Crystal	Space group	Functional	Result
Ca3MgGa2	Cmmm, No. 65	ML-DFT (r2SCAN)	lowest plasmon 11.4 eV
NpO2(SeO3)	P2_1/m, No. 11	ML-r2SCAN+rVV10 and HSE06	highest polar longitudinal frequency 1000 cm-1